Estimated by a model fitted to DFT

Q: What does ML-estimated DFT-HSE06 give for a carbon interstitial defect next to a vanadium interstitial defect in elemental silicon-I?
A: The binding energy E_b (C(i)′ + vanadium(i)× ⇌ (C(i)-vanadium(i))′, isolated defects minus complex) is 2.24 eV.

Task: estimate the ML-DFT-HSE06 result for the (Ag(Zn)–Y(Zn)) defect complex in wurtzite zinc monoxide (#186).
Answer: binding energy E_b (Ag(Zn)× + Y(Zn)• ⇌ (Ag(Zn)-Y(Zn))•, isolated defects minus complex) 0.15 eV